# Surrogate-model predictions for known or invented materials (not calculations)

Calculations on MgPdCu4 (No. 187) with ML-r²SCAN yield an interband ε2 (1 eV) of 25.5. Calculations on SrMgCu2Ge2 (No. 164) with ML-r²SCAN yield an interband ε2 (1 eV) of 17.1. With ML-r²SCAN+rVV10, we obtain for TiTeS (No. 160) an interband ε2 (1 eV) of 20.8. Calculations on In8Cu7NiP8Rh32 (No. 2) with ML-r²SCAN yield an interband ε2 (1 eV) of 43.4. With ML-r²SCAN, we obtain for MgNiRuSb (F-43m) an interband ε2 (1 eV) of 15.3. With ML-r²SCAN, we obtain for CaTaPt2 (No. 72) an interband ε2 (1 eV) of 25.4. With ML-r²SCAN, we obtain for Nb3Co5 (No. 65) an interband ε2 (1 eV) of 33.7. With ML-r²SCAN, we obtain for V2WCr (F-43m) an interband ε2 (1 eV) of 24.1. Calculations on AgAl6Ga2 (Amm2) with ML-r²SCAN yield an interband ε2 (1 eV) of 87. With ML-r²SCAN, we obtain for Pt4Au3Ga (No. 139) an interband ε2 (1 eV) of 43.0. Calculations on Sr2Pt4CuGe3 (No. 139) with ML-r²SCAN yield an interband ε2 (1 eV) of 24.7. With ML-r²SCAN, we obtain for La6Sc2Ag2Sn8Bi (R-3m) an interband ε2 (1 eV) of 29.4. With ML-r²SCAN, we obtain for Mg2Zn3Al2 (C2/m) an interband ε2 (1 eV) of 56. Calculations on MgPdTi (No. 57) with ML-r²SCAN yield an interband ε2 (1 eV) of 42.6. Calculations on Ba4Au2CuZn (No. 187) with ML-r²SCAN+rVV10 yield an interband ε2 (1 eV) of 28.8. Calculations on Ag2Ta3TeS6 (No. 38) with ML-r²SCAN yield an interband ε2 (1 eV) of 1.27.